Ga2O3 (C2/m), Fe on Ga's site, in the growth that favours it most / ML-r2SCAN with HSE06 band edges (remark: further charges may be stable) / E_form (E_F at midgap): 0.28 eV
MgSe2 (Pa-3), Br on Se's site, in the growth that favours it most / ML-r2SCAN with HSE06 band edges (remark: further charges may be stable) / E_form (E_F at midgap): 1.32 eV
Al2Si2O7 (Aea2), F dopant on an O site (FO) / an ML model of the study of a defect (r2SCAN, against HSE06's band edges, with one trapped carrier's self-interaction removed) (remark: further charges may be stable) / mid-gap defect formation energy in the most favourable chemical-potential limit: 0.49 eV
CsCO2N4 (P-1), Cs self-interstitial (Cs_i), at the allowed chemical potentials that minimize its formation energy / ML-r2SCAN with HSE06 band edges (remark: further charges may be stable) / E_form (E_F at midgap): 1.63 eV